ML estimates for materials that may not exist (not simulated directly).

ML-r2SCAN predicts that Sr8La8Ga5Ru2Au5 (space group P4/nmm) has a worst-axis ρ0λ of 88 ×10⁻¹⁶ Ω m².
ML-r2SCAN gives Ca5BiSn4 (space group I4mm) a worst-axis ρ0λ of 73 ×10⁻¹⁶ Ω m².
ML-r2SCAN predicts that BaY5Ag4 (space group P4/mmm) has a worst-axis ρ0λ of 49.5 ×10⁻¹⁶ Ω m².
ML-r2SCAN predicts that AgCr2Se2Te2 (space group P4/mcc) has a worst-axis ρ0λ of 66 ×10⁻¹⁶ Ω m².